Neural-network predictions (not calculations):

Calculations on melt-quenched amorphous Ta<sub>0.51</sub>Al<sub>0.25</sub>Ba<sub>0.24</sub>O<sub>1.89</sub> with ML-r2SCAN+rVV10 (remark: a learned potential made the glass) yield a Young's modulus of 75 GPa.